Machine-learning estimates, not calculations

InGaZnO4 [P2/m], Fe on Zn's site next to Si on Zn's site, an ordered alloy / ML-HSE06 / binding energy in the neutral charge state: 0.13 eV
wurtzite GaN, one Ga atom in an interstitial position in the first coordination shell of the N_Ga substitutional defect / estimated HSE06 / binding energy (positive if they attract) (N_Ga(0) + Ga_i(+3) → N_Ga–Ga_i(+3)): 3.14 eV
rutile SnO2, Ta_Sn substitution beside a Ca_Sn substitution / ML-HSE06 / reaction energy gain for Ca_Sn(0) + Ta_Sn(+1) → Ca_Sn–Ta_Sn(+1): 0.58 eV
quartz (SiO2) [P3221], H at an interstitial site in the first coordination shell of the K interstitial / ML-HSE06 / binding energy when E_F lies at mid-gap: -0.63 eV